Predictions of a model fitted to DFT for real and hypothetical materials (not simulated directly)

[ML-DFT-r2SCAN] ReNiAg8Pd3 (R-3m), (0001) surface: surface energy = 1.01 J/m²
[ML-DFT-PBEsol] Sr3MgZr4(AsO4)8 (Cm), (20-1) surface: surface energy = 0.55 J/m²
[ML-r²SCAN+rVV10] Pb3GeBr8 (R-3m), (21-31) surface: surface energy = 0.21 J/m²
[ML-DFT-r2SCAN] (001) Pd₃Te surface (I4/mmm): surface energy = 0.26 J/m²